Machine-learning estimates, not calculations

Compound	Functional	Remark	Work per unit area to separate the interface into two free surfaces [J m⁻²]
cubic Nb₃Sn(111) grown on tetragonal TiGa₃(101)	ML-predicted r2SCAN+rVV10	-	3.6
Fm-3m ZrB12(111) on P-4m2 InGaSb2(001) [zincblende (100)]	ML-predicted r2SCAN+rVV10	this method failed a lab check: work of separation	1.7
fcc Al(111) grown on rhombohedral MgPdF₆(01-12)	ML-predicted r2SCAN+rVV10	this method failed a lab check: work of separation	4.1
bcc Ta(110) grown on wurtz-stannite Cu₂ZnSiS₄(110)	ML-predicted r2SCAN+rVV10	this method failed a lab check: work of separation	2.1
rhombohedral Ti₂O₃(0001) grown on tetragonal WSi₂(101)	ML-predicted r2SCAN+rVV10	-	2.3
hexagonal Ru(0001) grown on orthorhombic TiSi(110)	ML-predicted r2SCAN+rVV10	-	4.2
P41212 Ti5Si4(100) on Pnma Ca2GeO4(101)	ML-predicted r2SCAN+rVV10	this method failed a lab check: work of separation	1.8
rock-salt GdSb(100) grown on cubic YZn(100)	ML-predicted r2SCAN+rVV10	-	2.2
cubic HfN(100) grown on hexagonal Zn(0001)	ML-predicted r2SCAN+rVV10	-	1.8
cubic CdSe(111)A grown on rhombohedral TlSbTe₂(0001)	ML-predicted r2SCAN+rVV10	-	0.4
hexagonal YB₂(11-20) grown on ZrSi2-type HfGe₂(010)	ML-predicted r2SCAN+rVV10	-	3
F-43m YNiSb(110) on Pm-3m K3AuO(110)	ML-predicted r2SCAN+rVV10	-	1